Estimated by a model fitted to DFT

Task: estimate the surrogate r2SCAN+rVV10 result for NiF2(110) (P42/mnm) grown on Na2S(110) (Fm-3m).
Answer: work of separation per unit area 1.13 J/m^2

Q: What does surrogate r2SCAN+rVV10 give for Sr2Nb5O9(001) (P4/mmm) grown on InAs(100) (F-43m) (remark: this method failed a lab check: work of separation)?
A: The work of separation per unit area is 1.25 J/m^2.

Q: What does surrogate r2SCAN+rVV10 give for Sc3InN(100) (Pm-3m) grown on SrRuO3(010) (Pnma)?
A: The work of separation per unit area is 4.47 J/m^2.

Q: What does surrogate r2SCAN+rVV10 give for Al2O3(100) (C2/m) grown on InGaN2(100) (Pmc21) [wurtzite (11-20)]?
A: The work of separation per unit area is 0.76 J/m^2.

Task: estimate the surrogate r2SCAN+rVV10 result for P4/nmm HfSiS(001) on Fm-3m Rh(110).
Answer: work of separation per unit area 2.11 J/m^2

Q: What does surrogate r2SCAN+rVV10 give for Pd3Sn(110) (Pm-3m) grown on Sr3As4(110) (Fdd2) (remark: this method failed a lab check: work of separation)?
A: The work of separation per unit area is 1.89 J/m^2.

Q: What does surrogate r2SCAN+rVV10 give for MgAl2Se4(0001) (R-3m) grown on BeTe(111)B (F-43m)?
A: The work of separation per unit area is 0.23 J/m^2.

Task: estimate the surrogate r2SCAN+rVV10 result for Im-3m W(110) on Pm-3m ZrRh3(100).
Answer: work of separation per unit area 5.58 J/m^2

Task: estimate the surrogate r2SCAN+rVV10 result for Y5Ge3(10-10) (P63/mcm) grown on LaRh2(110) (Fd-3m).
Answer: work of separation per unit area 3.06 J/m^2

Task: estimate the surrogate r2SCAN+rVV10 result for Fm-3m TiN(100) on P-6m2 TaN(10-11).
Answer: work of separation per unit area 2.98 J/m^2

Task: estimate the surrogate r2SCAN+rVV10 result for Co(100) (Fm-3m) grown on Ti3InN(111) (Pm-3m).
Answer: work of separation per unit area 4.65 J/m^2

Q: What does surrogate r2SCAN+rVV10 give for NbSb2(20-1) (C2/m) grown on MgSc2S4(100) (Fd-3m) (remark: this method failed a lab check: work of separation)?
A: The work of separation per unit area is 0.65 J/m^2.

Task: estimate the surrogate r2SCAN+rVV10 result for YScO3(100) (Pnma) grown on NaMgF3(010) (Pnma).
Answer: work of separation per unit area 1.12 J/m^2

Task: estimate the surrogate r2SCAN+rVV10 result for ErMg(100) (Pm-3m) grown on FePt(100) (P4/mmm).
Answer: work of separation per unit area 4.19 J/m^2

Task: estimate the surrogate r2SCAN+rVV10 result for AlB2(0001) (P6/mmm) grown on YPt2(110) (Fd-3m).
Answer: work of separation per unit area 3.85 J/m^2

Task: estimate the surrogate r2SCAN+rVV10 result for Cu3Au(111)/WSi-terminated W5Si3(110) (W5Si3 type) (remark: this method has passed no lab check, and failed one on pairs that react).
Answer: interface separation energy 3.69 J/m^2

Task: estimate the surrogate r2SCAN+rVV10 result for P63/mmc LiO(11-20) on I4/mmm Sr2ZnN2(001).
Answer: work of separation per unit area 1.5 J/m^2

Task: estimate the surrogate r2SCAN+rVV10 result for AuZn(111) (Pm-3m) grown on ErMg(100) (Pm-3m).
Answer: work of separation per unit area 3.27 J/m^2

Q: What does surrogate r2SCAN+rVV10 give for Co(0001)/RuO2(100) (rutile type) (remark: this method has passed no lab check, and failed one on pairs that react)?
A: The interface separation energy is 3.08 J/m^2.

Task: estimate the surrogate r2SCAN+rVV10 result for Fm-3m YN(100) on F-43m LiZnN(100).
Answer: work of separation per unit area 2.1 J/m^2

Task: estimate the surrogate r2SCAN+rVV10 result for Nb2Se(001) (C2/m) grown on CdBr2(0001) (P63mc) (remark: this method failed a lab check: work of separation).
Answer: work of separation per unit area 0.4 J/m^2

Task: estimate the surrogate r2SCAN+rVV10 result for Zn(0001)/CaF2(110) (fluorite type) (remark: this method failed a lab check: a work of adhesion's change between two substrates).
Answer: interface separation energy 0.48 J/m^2

Q: What does surrogate r2SCAN+rVV10 give for BaNbO3(100) (Pm-3m) grown on PtGe2(110) (Pnnm)?
A: The work of separation per unit area is 1.28 J/m^2.

Q: What does surrogate r2SCAN+rVV10 give for TmTl(111) (Pm-3m) grown on TaB2(10-11) (P6/mmm)?
A: The work of separation per unit area is 2.35 J/m^2.

Q: What does surrogate r2SCAN+rVV10 give for P4/mcc NbTe4(110) on Im-3m Ta(110)?
A: The work of separation per unit area is 2.57 J/m^2.

Task: estimate the surrogate r2SCAN+rVV10 result for Cd(0001) (P63/mmc) grown on AgScSe2(0001) (P-3m1) (remark: this method failed a lab check: work of separation).
Answer: work of separation per unit area 1.19 J/m^2

Q: What does surrogate r2SCAN+rVV10 give for Re(0001)/Ti-terminated TiB2(0001) (aluminium diboride type) (remark: this method has passed no lab check, and failed one on pairs that react)?
A: The interface separation energy is 5.61 J/m^2.

Task: estimate the surrogate r2SCAN+rVV10 result for Au(111)/C(0001) (graphite structure) (remark: this method failed its lab check).
Answer: interface separation energy 0.47 J/m^2

Task: estimate the surrogate r2SCAN+rVV10 result for Fm-3m Pb(110) on P63/mmc Ru(10-11).
Answer: work of separation per unit area 2.63 J/m^2

Q: What does surrogate r2SCAN+rVV10 give for Y2BiO2(101) (I4/mmm) grown on VRh3(110) (Pm-3m)?
A: The work of separation per unit area is 2.33 J/m^2.

Task: estimate the surrogate r2SCAN+rVV10 result for Pm-3m YAg(110) on Pm-3m NiAl(111).
Answer: work of separation per unit area 3.18 J/m^2

Task: estimate the surrogate r2SCAN+rVV10 result for AgMg(110)/YVO4(110) (zircon type) (remark: this method failed a lab check: a work of adhesion's change between two substrates).
Answer: interface separation energy 0.84 J/m^2